Estimates from a network trained on simulations (not simulated directly).

ML-DFT-r2SCAN predicts that the (110) surface of MgAl4SiAs6 (P-421m) has a surface energy of 0.79 J/m².
ML-r²SCAN+U predicts that monoclinic Mn10LiBa4O22 (C2/m, #12) has a shear modulus of 51 GPa.
ML-HSE06+SOC predicts that the interface of AlSb0.3125As0.6875 with Zn0.625Cd0.3125Mg0.0625Se grown on GaAs0.625P0.375(110) (remark: this method failed a lab check) has an electron barrier from the first layer into the second of -0.01 eV.
an ML model of the study of adsorption in HSE06+D4 (starting from r²SCAN+rVV10's structures) gives the (010) surface of RhCuZn3 (Cmcm) an adsorption energy of S by HSE06+D4 of -1.20 eV.
ML-DFT-r2SCAN predicts that rhombohedral Al2SiO(10-11) surface (R-3m, #166) has a surface energy of 0.49 J/m².
ML-DFT-r2SCAN predicts that hexagonal C6H9N3S3 (P6_3/m, #176) has a mean lattice thermal conductivity with one isotope of each element at 300 K by the Boltzmann equation in r2SCAN of 1.94 W/(m K).
ML-r²SCAN+rVV10 gives a-Te0.56Sb0.16Zn0.14Ga0.14 (remark: a learned potential made the glass) a Young's modulus of 26.6 GPa.
an ML model of a dielectric-dependent hybrid+SOC gives the interface of β-Ga0.5Al1.5O3 with β-Ga0.75Al1.25O3 grown on β-Al0.5Ga1.5O3(010) (remark: this method failed a lab check) a hole barrier from the first layer into the second of -0.07 eV.
ML-r²SCAN with HSE06 band edges gives NiB on AlGaN2(10-10) (remark: this method failed a lab check) an electron barrier of 1.73 eV.
ML-DFT-r2SCAN predicts that orthorhombic NdLiGe2(210) surface (Pnma, #62) has an adsorption energy of H by r2SCAN of -0.22 eV.
ML-DFT-r2SCAN predicts that the (101) facet of orthorhombic zinc carbodiimide (ZnCN2) (C222_1, #20) (from the bulk band edges) has an ionization energy of 6.47 eV.
ML-DFT-r2SCAN gives orthorhombic MgSmCsSe3(010) surface (Cmcm, #63) (remark: 4f levels left out) an ionization energy of 3.56 eV.
ML-DFT (LDA) predicts that trigonal Sc3Se2S (P-3m1, #164) has a predicted band gap of 0.00 eV.
ML-r²SCAN+rVV10 gives rhombohedral CuKRb4Sb2 (R-3m, #166) (temperature: 300) a mean lattice thermal conductivity with one isotope of each element at 300 K by the Boltzmann equation in r2SCAN of 0.54 W/(m K).
ML-DFT-r2SCAN gives an isolated P solute atom in tetragonal metallic silver (Ag) (I4_1/amd, #141) a heat of solution from its element of 0.69 eV.
ML-r²SCAN+rVV10 gives a-Ge0.52Ca0.41Ti0.07O1.59 (remark: a learned potential made the glass) a density of 3.87 g/cm³.